Estimated by a model fitted to DFT

Task: estimate the ML-estimated r2SCAN+rVV10 result for the monoclinic Ni$_{3}$Sn$_{4}$(001)/orthorhombic FeB(001) interface.
Answer: work of separation 3.02 J/m²